Estimates, from a fitted model

Columns: ML-estimated electrical resistivity [μΩ cm]; ML-estimated bulk modulus [GPa]; ML-estimated T_m [K]; ML-estimated shear modulus [gigapascals]
Li2NiGe, 16.4 74 1100 36.6
V0.02Cr1.98Ti3, 65 142 1600 50.1
Ge2Ni2Sn, 19.5 122 1100 48.7
InMo2C, 37.8 191 1900 89
Ba4C, 194 10.5 860 4.78
Ce3AgAl3Ge2, 108 70 1500 41.2
BaBe2Ga9, 34.1 64 960 43.4
Ag4Si7Fe3, 78 136 1100 69